Rough figures, taken from calculations and perturbed at random

Calculations on S in place of one O atom paired with Zn on the Ga site in beta-Ga2O3 with approximate HSE06 (remark: S_O–Zn_Ga(+5) can rearrange into a lower defect; S_O–Zn_Ga(+5) has rearranged away from the named sites; S_O–Zn_Ga(+5) may not be converged; the host may rearrange around S_O–Zn_Ga(+5); S_O(+4) may not be converged; the host may rearrange around S_O(+4)) yield a complex binding energy, S_O(+4) + Zn_Ga(+1) → S_O–Zn_Ga(+5) of 3.6 eV.
Calculations on the Al_Ga-H_i pair in InGaZnO4 (P2/m) (an ordered alloy) with approximate HSE06 yield a binding energy of the +1 complex of -0.48 eV.